Q: What does ML-r2SCAN+U give for rhombohedral LiCo(CO3)2 in R-3?
A: The B0 is 95 GPa.